Approximate values from a learned model for known or invented materials (not calculations)

AlAuMgS3 (R3m, rhombohedral) by ML-HSEsol -> predicted band gap 2.43 eV
Ag2TeS2 (Cc) by ML-r2SCAN+rVV10 -> mean lattice thermal conductivity with one isotope of each element at 300 K by the Boltzmann equation in r2SCAN 0.39 W/(m K)
LuTc/a-ZrO2 by ML-r2SCAN (remark: a learned potential made the glass) -> unrelaxed work of separation 4.09 J/m²
GaTl5Br6 (C2/m, monoclinic) by ML-HSE06 -> predicted band gap 2.61 eV
In0.75Ga0.25As0.75Sb0.25/InxGa1−xAs (x = 0.0625) heterojunction on In0.0625Ga0.9375Sb(001) by ML-HSE06 + SOC (remark: this method failed a lab check) -> hole barrier from the first layer into the second -0.11 eV
AlN/Mg0.0625Cd0.0625Zn0.875O heterojunction on Cd0.25Zn0.75O(0001) by ML-HSE06 + SOC (remark: this method failed a lab check) -> hole barrier from the first layer into the second -0.30 eV
amorphous Fe70Cr15B15 alloy by ML-r2SCAN (remark: a learned potential made the glass) -> formation energy 0.15 eV/atom
zinc metagermanate (P1, triclinic), (110) slab, from the bulk band edges by ML-HSE06 -> ionization potential 8.84 eV
amorphous La36Y34Si26Ti4 oxide by ML-HSE06 (remark: a learned potential made the glass) -> predicted gap with tail states 5.14 eV
In2AgCa6 (P42/mnm, tetragonal) by ML-r2SCAN -> plasma frequency 2.06 eV
Al2DyLaO6 (Pmn21, orthorhombic) by ML-r2SCAN -> static permittivity 20.8
TiC(100) contact to monolayer HfSe2 by ML-r2SCAN+rVV10 with HSE06 band edges (remark: this method failed a lab check) -> electron barrier 0.24 eV